A fitted model's guesses for materials that may not exist (not first-principles results):

According to ML-HSE06, the beryllium zirconium nitride Be5ZrN4 [C2/m] has a predicted band gap of 0.43 eV. At the ML-HSE06 level, Ra2Y4NO10 [P3] shows a predicted band gap of 2.72 eV. According to ML-HSE06, MoSeO6 [P-1] has a predicted band gap of 3.06 eV. At the ML-HSE06 level, the potassium bromide KBr5 [Cm] shows a predicted band gap of 2.51 eV. According to ML-GW (G₀W₀@r2SCAN), IrMn3 [P42/mnm] has a predicted band gap of 0.56 eV. According to ML-HSE06, the rubidium indium hafnium chloride RbInHfCl6 [P-31c] has a predicted band gap of 4.03 eV. According to ML-HSE06, Na4HfTl4Br12Cl6 [C2/c] has a predicted band gap of 1.62 eV. At the ML-HSE06 level, ZnPd3ON4 [C2/m] shows a predicted band gap of 0.03 eV. At the ML-HSE06 level, the ruthenium zirconium telluride RuZrTe [Cmcm] shows a predicted band gap of 0.00 eV. At the ML-HSE06 level, NaCaTl3InPtSe4 [P2_13] shows a predicted band gap of 0.03 eV. At the ML-DD-r2SCANH with spin-orbit coupling level, Zn2GeSiAs4 [I-4] shows a predicted band gap of 1.41 eV. According to ML-HSE06, Sr3LaNi2O8 [Amm2] has a predicted band gap of 0.00 eV. At the ML-HSE06 level, Y2CuSbS4 [I-42m] shows a predicted band gap of 1.00 eV. According to ML-HSE06, the barium magnesium chromium oxide BaMgCr2O8 [P-1] has a predicted band gap of 4.03 eV. According to ML-HSE06, the cesium silver telluride Cs4Ag2Te3 [Pm] has a predicted band gap of 2.09 eV. At the ML-HSE06 level, Sr2GeSn4 [I-42d] shows a predicted band gap of 0.00 eV. According to ML-HSE06, the zirconium ruthenium oxide ZrRuO4 [P2_12_12] has a predicted band gap of 1.48 eV. According to ML-HSE06 with spin-orbit coupling, the hafnium zirconium tin sulfide Hf9Zr6Sn10S40 [C2] has a predicted band gap of 1.26 eV. According to ML-HSE06, the titanium cadmium cobalt antimonide Ti3Cd4Co4Sb5 [C2/m] has a predicted band gap of 0.00 eV. According to ML-G0W0 with spin-orbit coupling, the indium bismuth gold oxide InBiAu2O6 [Pnnm] has a predicted band gap of 2.31 eV. According to ML-HSE06, Cd2Al6O11 [Pnnm] has a predicted band gap of 4.56 eV. At the ML-HSE06 level, the scandium selenide Sc4Se5 [C2/m] shows a predicted band gap of 0.00 eV. According to ML-HSE06, the magnesium scandium nitride MgSc2N3 [Pnma] has a predicted band gap of 0.00 eV. According to ML-HSE06, CrSbO2Ba6 [P-1] has a predicted band gap of 0.00 eV.